Estimated by a model fitted to DFT

According to ML-r2SCAN+rVV10, Pm-3m ZrIr$_3$(111)/P3$_2$21 SiO$_2$(10-10) (remark: this method failed a lab check: work of separation) has a separation work of 3.16 J m⁻². At the ML-r2SCAN+rVV10 level, I4/mmm TiAl$_3$(001)/C2/m As$_2$Te$_3$(001) (remark: this method failed a lab check: work of separation) shows a separation work of 2.19 J m⁻². At the ML-r2SCAN+rVV10 level, I-42d AgGaS$_2$(101)/Fm-3m GeTe(100) shows a separation work of 0.51 J m⁻². At the ML-r2SCAN+rVV10 level, Fm-3m Ag(111) on R-3c Fe2O3(0001) (remark: this method failed a lab check: work of separation) shows a separation work of 1.47 J m⁻².